Approximate values from a learned model for possibly hypothetical materials (not calculations)

amorphous As36Cu12Te52 by ML-r²SCAN with HSE06's shift (remark: a learned potential made the glass; this method failed a lab check) -> predicted E_Tauc 0.7 eV
amorphous Si0.81Ge0.1Ca0.09O1.91 by ML-r²SCAN with HSE06's shift (remark: a learned potential made the glass; this method failed a lab check) -> predicted E_Tauc 6.2 eV
amorphous Nb0.53Al0.25P0.13Zr0.09O2.205 by ML-r²SCAN with HSE06's shift (remark: a learned potential made the glass; this method failed a lab check) -> predicted E_Tauc 4.4 eV
amorphous Hf0.46La0.2Ti0.18Al0.16O1.82 by ML-r²SCAN with HSE06's shift (remark: a learned potential made the glass; this method failed a lab check) -> predicted E_Tauc 4.5 eV